# Learned estimates of DFT results for known or invented materials

Within ML-r²SCAN, Ba2Cu3PtGa4 in Pmma is found to have a bulk modulus B of 59 GPa.

Ag4SiTe4 in I-4m2 was studied in ML-r2SCAN+rVV10, where its estimated band gap in the presence of spin-orbit coupling equals 0.31 eV.